crystal & space group & case & theory & remark & result \\
\hline
Sr$_2$BeSi$_2$O$_7$ & P-42$_1$m, no. 113 & - & ML-DFT (r2SCAN) & - & total (electronic + ionic) dielectric constant 7.8 \\
RuNi7 & Fm-3m & (111) surface & ML-DFT (r2SCAN) & - & H adsorption energy (r2SCAN) -0.71 eV \\
BaRhGe (201) & Pnma, no. 62 & - & ML-r2SCAN+rVV10 & - & vacuum work function 2.52 eV \\
SO$_3$ (010) & Pna2$_1$, no. 33 & - & ML-DFT (r2SCAN) & - & surface energy per unit area 0.08 J m-2 \\
Pb (001) on top of BaO (001) & - & - & ML-r2SCAN+rVV10 & this method failed a lab check & W$_{sep}$ 0.50 J m-2 \\
Ba$_2$ZnF$_6$ & I4/mmm, no. 139 & Sn$_{Ba}$, growth conditions giving the lowest defect formation energy & ML-r2SCAN with HSE06 band edges & further charges may be stable & defect formation energy at mid-gap 1.25 eV \\
Y2Ru5Ge4 & P21 & - & ML-r2SCAN+rVV10 & - & formation enthalpy -0.58 eV/atom \\
crystalline NbZrN2 on amorphous Al2O3 & - & - & ML-DFT (r2SCAN) & a learned potential made the glass; this method failed a lab check & effective work function (EWF) 4.08 eV \\
YScN2 & Aea2 & - & ML-r2SCANh & - & electronic dielectric constant 8.00 \\
In$_2$TeS$_2$ & P6$_1$, no. 169 & - & ML-hybrid DFT (HSE06) & - & formation enthalpy -0.59 eV/atom \\
Li3MnC & P4/nmm & - & ML-DFT (r2SCAN) & - & estimated band gap 0.00 eV \\
Ni3Ag3Al & R3m & (01-15) surface & an ML model of the study of adsorption in HSE06+D4 (starting from r2SCAN's structures) & - & HSE06-D4 adsorption energy of HCOO -2.16 eV \\
PtSi & Pnma & neutral Si vacancy, Si-rich & ML-DFT (r2SCAN) & - & defect formation enthalpy ΔH$_f$ 0.57 eV \\
melt-quenched amorphous ScZrO$_x$ (Sc:Zr = 70:30) & - & - & ML-DFT (r2SCAN) & a learned potential made the glass & static dielectric constant ε$_0$ 21.8 \\
melt-quenched amorphous HfLaZrSiO$_x$ (Hf:La:Zr:Si = 36:34:23:7) & - & - & ML-r2SCAN+rVV10 & a learned potential made the glass & tensile modulus 110 GPa \\
Sr$_{0.5}$Pb$_{0.5}$Sn$_{0.5}$Ti$_{0.5}$O$_3$/Ba$_{0.5}$Sr$_{0.5}$TiO$_3$ interface, coherently strained to (001)-oriented Sr$_{0.5}$Pb$_{0.5}$Hf$_{0.5}$Sn$_{0.5}$O$_3$ & - & - & an ML model of a dielectric-dependent hybrid with spin–orbit coupling & this method failed a lab check & band offset CBM(Ba$_{0.5}$Sr$_{0.5}$TiO$_3$) − CBM(Sr$_{0.5}$Pb$_{0.5}$Sn$_{0.5}$Ti$_{0.5}$O$_3$) -0.99 eV \\